Provenance: each value below was estimated by a machine-learned model emulating the named method, and none was calculated or measured. Some random noise has been added.

ML-r2SCAN relaxed separation work (lower of the values for leaving the impurity on the film or on the substrate) for the Ag(001)/Fe2P-type Pd2Si(11-21) interface with 8.5 atoms of F per square nanometre (remark: not checked against measurements): 0.3 J/m2.
Entry for CoAl(110) on B-ended aluminium diboride-type ScB2(0001) with an amount of B equivalent to 0.69 ML between them (remark: this method has passed no lab check, and failed one on pairs that react): ML-r2SCAN+rVV10 relaxed work of separation (impurity left on the energetically preferred surface) = 3.30 J/m².
The separation energy per unit area (after relaxation, impurity kept on the side that minimizes the energy) obtained with ML-r2SCAN for Al(111)/rock salt-type HfC(110) with an amount of O equivalent to 0.61 ML between film and substrate (remark: not checked against measurements) is about 2.6 J/m2.
ML-r2SCAN puts the separation energy per unit area (after relaxation, impurity kept on the side that minimizes the energy) for the W(110)-on-YF3(001) (β-YF3 structure) interface carrying 10.3 atoms/nm² of B (remark: not checked against measurements) at about 0.3 J/m2.
If ML-r2SCAN+rVV10 is used for Al(001) bonded to rutile-type TiO2(110) with 1 ML of O in between (remark: this method failed a lab check: a work of adhesion's change between two substrates), the resulting interfacial work of separation is 2.63 J/m².
Within ML-r2SCAN, the work of separation (relaxed separated slabs minus the joined interface, per unit area, with the impurity on its preferred side) for In(101)/FeB-type TiSi(210) with F at a dose of 1.2e15 cm^-2 between film and substrate (remark: not checked against measurements) comes to about 0.6 J/m².
Note on the Cr(110)-on-rock salt-type MgO(110) interface carrying a sheet density of 4.0e14 N atoms per cm² (remark: not checked against measurements): relaxed separation work with ML-r2SCAN is 1.64 J/m2.
Question: For Al(001) bonded to orthorhombic perovskite-type LaScO3(100) with O at an areal density of 9.8 nm^-2 in between (remark: this method failed a lab check: a work of adhesion's change between two substrates), what is the relaxed separation work in ML-r2SCAN+rVV10? Answer: 1.5 J/m2.
If ML-r2SCAN is used for the Hf(0001)/FeSi-type CoSi(001) stack with 6.3e14 F atoms per square centimetre between the layers (remark: not checked against measurements), the resulting relaxed work of adhesion is about 2.01 J/m2.
At the ML-r2SCAN level, the work of separation (relaxed separated slabs minus the joined interface, per unit area, with the impurity on its preferred side) for YOF(0001) (rhombohedral oxyfluoride structure) covered first with 11.5 atoms of F per square nanometre and then with Pt(111) (remark: not checked against measurements) is 0.75 J/m2.
Q: What is the ML-r2SCAN+rVV10 interfacial work of separation for the Ir(001)/ruthenium diboride-type RuB2(110) boundary decorated with 13.7 O atoms per square nanometre (remark: this method has passed no lab check, and failed one on pairs that react)? A: 0.9 J/m².
For the work of adhesion (energy per area to part the interface into relaxed surfaces, leaving the impurity where the energy is lower) for Zr(0001) on Hf-ended HfB2(0001) (aluminium diboride structure) with 1.14 ML of H between them (remark: not checked against measurements), the ML-r2SCAN value is 2.5 J/m2.
The ML-r2SCAN+rVV10 value of the relaxed work of adhesion for the Ag(001)/B-type pentoxide-type Nb2O5(111) boundary decorated with 3.0e14 atoms/cm² of O (remark: this method failed a lab check: a work of adhesion's change between two substrates) is 1.4 J/m².
ML-r2SCAN+rVV10 | Cu(111)/In2O3(0001) (corundum structure) with a sheet density of 1.3e15 Cl atoms per cm² between film and substrate (remark: this method failed a lab check: a work of adhesion's change between two substrates) | work of adhesion (energy per area to part the interface into relaxed surfaces, leaving the impurity where the energy is lower) | 0.6 J/m2
